ML-r²SCAN+rVV10 with HSE06 band edges gives Im-3m K(110) on P63mc CdBr2(0001) [4H polytype] (remark: this method failed a lab check) a Schottky barrier to the conduction band of -0.01 eV. ML-r²SCAN+rVV10 with HSE06 band edges gives Pm-3m LaB6(111) on Fm-3m BaTe(100) (remark: this method failed a lab check) a Schottky barrier to the conduction band of 0.71 eV. ML-r²SCAN+rVV10 with HSE06 band edges gives I4/mcm Ta2B(211) on F-43m SiC(110) (remark: this method failed a lab check) a Schottky barrier to the conduction band of 0.49 eV. ML-r²SCAN+rVV10 with HSE06 band edges gives the tetragonal Ti$_{4}$O$_{5}$(100)/cubic CaO(100) contact, coincidence cell 2 (remark: this method failed a lab check) a Schottky barrier to the conduction band of 1.17 eV. ML-r²SCAN+rVV10 with HSE06 band edges gives the L12-ordered CuAu$_{3}$(110)/cubic CaO(100) contact (remark: this method failed a lab check) a Schottky barrier to the conduction band of 2.60 eV. ML-r²SCAN+rVV10 with HSE06 band edges predicts that the rutile-type IrO$_{2}$(101)/cubic CdF$_{2}$(111) contact (remark: this method failed a lab check) has a Schottky barrier to the conduction band of 0.60 eV. ML-r²SCAN+rVV10 with HSE06 band edges predicts that the hexagonal NdGa$_{2}$(10$\bar{1}$2)/rhombohedral AgInO$_{2}$(01$\bar{1}$2) contact (remark: this method failed a lab check; 4f levels left out) has a Schottky barrier to the conduction band of -0.25 eV. ML-r²SCAN+rVV10 with HSE06 band edges predicts that the cubic TaC(100)/orthorhombic YFeO$_{3}$(001) contact (remark: this method failed a lab check) has a Schottky barrier to the conduction band of 1.00 eV. ML-r²SCAN+rVV10 with HSE06 band edges predicts that the tetragonal TiAlN$_{2}$(001) [rock salt (100)]/cubic BeSe(110) contact (remark: this method failed a lab check) has a Schottky barrier to the conduction band of 0.73 eV. ML-r²SCAN+rVV10 with HSE06 band edges predicts that the TaN(10$\bar{1}$0) [P$\bar{6}$2m]/β-Li$_{3}$Sb(110) contact, coincidence cell 2 (remark: this method failed a lab check) has a Schottky barrier to the conduction band of 0.59 eV. ML-r²SCAN+rVV10 with HSE06 band edges predicts that Pm-3m RuAl(110) on P63/mmc WS2(0001) (remark: this method failed a lab check) has a Schottky barrier to the conduction band of 0.68 eV. ML-r²SCAN+rVV10 with HSE06 band edges predicts that the cubic CoSi$_{2}$(111)/cubic SrO(100) contact (remark: this method failed a lab check) has a Schottky barrier to the conduction band of 1.90 eV.